Estimated by a model fitted to DFT

* P6222 NbSi2(10-11) on P63/mmc Ru(10-11): ML-r2SCAN+rVV10 work of separation 5.03 J/m²
* tetragonal NaMgAs(101)/tetragonal BaZrN2(001): ML-r2SCAN+rVV10 work of separation 1.48 J/m²
* tetragonal Sm2O2Te(103)/orthorhombic LaYO3(100): ML-r2SCAN+rVV10 work of separation 1.26 J/m²
* TaN(10-11) (P-6m2)/C49 ZrSi2(010): ML-r2SCAN+rVV10 work of separation 4.32 J/m²
* hexagonal Ru(0001)/antifluorite Li2O(111): ML-r2SCAN+rVV10 (remark: this method failed a lab check: work of separation) work of separation 0.71 J/m²
* orthorhombic FeSe2(101)/tetragonal GeO2(110): ML-r2SCAN+rVV10 work of separation 0.43 J/m²
* NiGe(210)/Sc(0001) interface: ML-r2SCAN+rVV10 (remark: this method has passed no lab check, and failed one on pairs that react) work of separation 3.19 J/m²
* D03 Fe3Al(110)/tetragonal CuGaSe2(101): ML-r2SCAN+rVV10 (remark: this method failed a lab check: work of separation) work of separation 1.81 J/m²
* α-BaCu2S2(100)/tetragonal LaOCl(001): ML-r2SCAN+rVV10 work of separation 0.49 J/m²
* cubic Ta3Al2C(110)/hcp Os(0001): ML-r2SCAN+rVV10 work of separation 4.9 J/m²
* cubic InSb(110)/α-ThSiO4(100): ML-r2SCAN+rVV10 work of separation 0.73 J/m²
* tetragonal Y2BiO2(103)/orthorhombic BaSiO3(001): ML-r2SCAN+rVV10 (remark: this method failed a lab check: work of separation) work of separation 1.07 J/m²
* fluorite-type PtIn2(110)/tetragonal CuAlSe2(110): ML-r2SCAN+rVV10 (remark: this method failed a lab check: work of separation) work of separation 0.85 J/m²
* perovskite PrScO3(001)/trigonal CaMg2As2(10-11): ML-r2SCAN+rVV10 work of separation 0.99 J/m²
* Ni2Si(210)/Zn(0001) interface: ML-r2SCAN+rVV10 (remark: this method has passed no lab check, and failed one on pairs that react) work of separation 2.27 J/m²
* orthorhombic Bi2GeO5(100)/c-BN(110): ML-r2SCAN+rVV10 work of separation 1.81 J/m²
* P4/mmm FeNi(001) on P63/mmc MoTe2(0001): ML-r2SCAN+rVV10 (remark: this method failed a lab check: work of separation) work of separation 1.21 J/m²
* orthorhombic W2C(010)/CsCl-type TlCl(110): ML-r2SCAN+rVV10 (remark: this method failed a lab check: work of separation) work of separation 1.55 J/m²
* cubic CoO(100)/monoclinic BaBiO3(010): ML-r2SCAN+rVV10 work of separation 1.2 J/m²
* B2 PrMg(100)/orthorhombic YGe3(010): ML-r2SCAN+rVV10 work of separation 3.16 J/m²
* orthorhombic Zr3AlN(001)/tetragonal Ta5Si3(211): ML-r2SCAN+rVV10 work of separation 3.47 J/m²
* β-Mn-type Mo3Al2C(110)/cubic LaH2(110): ML-r2SCAN+rVV10 work of separation 2.11 J/m²
* fcc Al(111)/cubic ScNiBi(110): ML-r2SCAN+rVV10 (remark: this method failed a lab check: work of separation) work of separation 1.83 J/m²
* bcc Mo(111)/hexagonal V2AlC(0001): ML-r2SCAN+rVV10 work of separation 4.58 J/m²